Learned estimates of DFT results (not calculations):

AuScTe3 (P2/m), (001) surface by ML-RPBE => DFT (RPBE) adsorption energy for N* 1.42 eV
PdGe$_{4}$(010) slab (Ccce, no. 68) by ML-RPBE => DFT (RPBE) adsorption energy for N* 1.12 eV
SrMgSc$_{2}$Pd$_{2}$(101) slab (C2/m, no. 12) by an ML model of the study of adsorption in HSE06 (starting from r2SCAN+rVV10's structures) => CO adsorption energy (HSE06) -2.13 eV
cubic Zn4MnTiMg4Sr2 (F-43m), (111) face by ML-RPBE => DFT (RPBE) adsorption energy for N* -1.42 eV
Ag2Zn3O4 (Pmmm), (102) surface by ML-RPBE => DFT (RPBE) adsorption energy for H* -0.48 eV
V$_{5}$Se$_{4}$Te$_{4}$(010) slab (P$\bar{1}$, no. 2) by ML-RPBE => DFT (RPBE) adsorption energy for O* 0.23 eV
WIn(0001) slab (P$\bar{6}$m2, no. 187) by ML-RPBE => DFT (RPBE) adsorption energy for H* -0.09 eV
BaRu$_{2}$Sb$_{2}$(102) slab (I4/mmm, no. 139) by an ML model of the study of adsorption in HSE06 (starting from r2SCAN+rVV10's structures) => CO adsorption energy (HSE06) -2.48 eV
Ce2Mg7Hg21Te31 (Pnma), (101) surface by an ML model of the study of adsorption in HSE06 (starting from r2SCAN+rVV10's structures) => CO adsorption energy (HSE06) -0.36 eV
NiFeP$_{4}$(101) slab (P2/m, no. 10) by ML-BEEF-vdW, on RPBE's structures => BEEF-vdW-computed energy of adsorption for CO -0.99 eV
TiRh2Pt2 (P-3m1), (0001) surface by ML-r²SCAN => E$_{ads}$(S) from r2SCAN -0.72 eV
rhodium aluminide(31$\bar{3}$) slab (C2/m, no. 12) by ML-RPBE => DFT (RPBE) adsorption energy for S* -1.17 eV
Ti$_{3}$Co$_{2}$Sc$_{3}$(10$\bar{1}$0) slab (P$\bar{6}$2m, no. 189) by ML-RPBE => *CO adsorption energy ΔE from RPBE -2.90 eV
ThAu(100) slab (Fm$\bar{3}$m, no. 225) by an ML model of the study of adsorption in HSE06+D4 (starting from r2SCAN's structures) => ΔE$_{ads}$ of N (HSE06-D4) -2.27 eV
Zr$_{2}$BeAs$_{4}$Pd$_{12}$Pt$_{9}$(01$\bar{1}$2) slab (R3, no. 146) by ML-r²SCAN => E$_{ads}$(H) from r2SCAN -0.66 eV
Co3SiLi (Cmcm), (010) surface by ML-RPBE => DFT (RPBE) adsorption energy for H* -0.34 eV
Cu2PtRe3N6 (P-62m), (11-22) surface by ML-r²SCAN => E$_{ads}$(H) from r2SCAN -1.18 eV
Pt$_{3}$AuPd(110) slab (P2$_{1}$3, no. 198) by ML-r²SCAN => energy of adsorption of OOH (r²SCAN meta-GGA) 3.71 eV
Sr$_{5}$Al$_{9}$In$_{6}$Pd$_{2}$Au$_{3}$(101) slab (P4/mmm, no. 123) by an ML model of the study of adsorption in HSE06 (starting from r2SCAN's structures) => HCOO adsorption energy (HSE06) -2.91 eV
In$_{5}$Ge(110) slab (Cmmm, no. 65) by ML-r²SCAN => E$_{ads}$(Cl) from r2SCAN -0.79 eV
Sc$_{2}$CuSb$_{4}$(210) slab (P$\bar{4}$m2, no. 115) by ML-RPBE => DFT (RPBE) adsorption energy for C* 3.40 eV
La2Ni2Ge (Cmmm), (110) surface by ML-r²SCAN => E$_{ads}$(H) from r2SCAN -0.77 eV
BiCuTe (P213), (210) surface by ML-RPBE => DFT (RPBE) adsorption energy for O* 1.21 eV
AlFe$_{2}$Ni$_{2}$Pt$_{9}$(111) slab (Pn$\bar{3}$m, no. 224) by an ML model of the study of adsorption in HSE06 (starting from r2SCAN's structures) => energy of nitrogen adsorption with the Heyd–Scuseria–Ernzerhof (HSE06) functional 0.42 eV